Task: estimate the ML-r2SCAN+rVV10 with HSE06 band edges result for Zr(0001) bonded to zircon-structured YVO₄(100).
Answer: Schottky barrier height for electrons 0.32 eV